{"compound": "triclinic TeS2", "space_group": "P1, no. 1", "method": "ML-r²SCAN+rVV10", "predicted dE_g/d ln V [eV]": 2.44}
{"compound": "Y17Zr6VO36", "space_group": "P1", "method": "ML-DFT-r2SCAN", "predicted dE_g/d ln V [eV]": 1.20}
{"compound": "monoclinic VNaCs2F6", "space_group": "C2/m, no. 12", "method": "ML-r²SCAN+U", "predicted dE_g/d ln V [eV]": 0.19}
{"compound": "tetragonal Al2CuO4", "space_group": "I4_1/amd, no. 141", "method": "ML-r²SCAN+U", "predicted dE_g/d ln V [eV]": -0.54}